Crystal  Theory  Remark  Valence band offset (Al0.6875Ga0.3125As relative to GaP) [eV]
Al0.6875Ga0.3125As/GaP on AlAs0.5P0.5(001)  ML-HSE06 + spin-orbit coupling  this method failed a lab check  0.07